Machine-learning estimates, not calculations

{"formula": "monoclinic hafnium(IV) oxide", "case": "N substituting for O complexed with Ni substituting for Hf", "xc": "estimated HSE", "remark": "shallow levels aren't counted", "transition level above valence band (0/-1) [eV]": 2.57}
{"formula": "wurtzite BeO", "sg": "P63mc", "case": "I on O's site next to Sc on Be's site", "xc": "estimated HSE", "binding energy (positive if they attract) (between neutral defects) [eV]": 3.11}
{"formula": "wurtzite gallium mononitride", "sg": "P6₃mc", "case": "Mn substituting for Ga complexed with Si substituting for N", "xc": "ML-predicted HSE", "remark": "shallow levels aren't counted", "transition level below conduction band (+4/+2) [eV]": 2.83}
{"formula": "hafnium(IV) silicate", "sg": "I4₁/amd", "case": "Cl substituting for O complexed with Mg substituting for Hf", "xc": "ML-estimated HSE", "binding energy (positive if they attract) (Fermi level at the conduction band's bottom) [eV]": -0.04}
{"formula": "WC-type tantalum(III) nitride", "case": "vacancy-assisted diffusion of substitutional Au on N sites", "xc": "estimated r²SCAN", "migration barrier [eV]": 4.79}
{"formula": "Ge", "sg": "Fd-3m", "case": "Pd migration by the interstitial mechanism, diamond-cubic, charge +1", "xc": "ML-predicted r²SCAN", "migration barrier [eV]": 0.11}
{"formula": "4H-carborundum", "case": "S substituting for C complexed with Zr substituting for Si", "xc": "ML-estimated HSE", "binding energy (positive if they attract) (between neutral defects) [eV]": 1.26}
{"formula": "α-aluminum(III) oxide", "case": "Re substituting for Al complexed with Zn substituting for Al", "xc": "ML-HSE", "binding energy (positive if they attract) (Re_Al(-1) + Zn_Al(-1) → Re_Al–Zn_Al(-2)) [eV]": -0.28}
{"formula": "zinc-blende boron nitride", "case": "Cl substituting for N complexed with a Na interstitial defect", "xc": "estimated HSE", "remark": "shallow levels aren't counted", "transition level above valence band (+3/+2) [eV]": 3.65}
{"formula": "zinc-blende ZnTe", "case": "Crᵢ diffusion, q = +2", "xc": "estimated r²SCAN", "migration barrier [eV]": 0.77}
{"formula": "beta-gallium sesquioxide", "case": "Al substituting for Ga complexed with a F interstitial defect", "xc": "ML-HSE", "binding energy (positive if they attract) (Al_Ga(0) + F_i(0) → Al_Ga–F_i(0)) [eV]": 0.12}
{"formula": "LaAlO3", "sg": "R-3c", "case": "vanadium migration by the interstitial mechanism, rhombohedral, charge +5", "xc": "ML-r²SCAN", "migration barrier [eV]": 2.63}
{"formula": "orthorhombic yttrium(III) fluoride", "case": "Cuᵢ diffusion, q = 0", "xc": "ML-predicted r²SCAN", "migration barrier [eV]": 0.74}
{"formula": "alpha-quartz germanium(IV) oxide", "case": "B substituting for Ge complexed with Mo substituting for Ge", "xc": "ML-estimated HSE", "binding energy (positive if they attract) (B_Ge(-1) + Mo_Ge(0) → B_Ge–Mo_Ge(-1)) [eV]": 0.32}
{"formula": "alpha-quartz silicon(IV) oxide", "sg": "P3₂21", "case": "Be substituting for Si complexed with Be substituting for Si", "xc": "surrogate HSE", "binding energy (positive if they attract) (Be_Si(-1) + Be_Si(-1) → Be_Si–Be_Si(-2)) [eV]": 0.71}
{"formula": "wurtzite aluminium nitride", "case": "Se substituting for N complexed with Sn substituting for Al", "xc": "ML-HSE", "binding energy (positive if they attract) (Se_N(+1) + Sn_Al(+1) → Se_N–Sn_Al(+2)) [eV]": -0.71}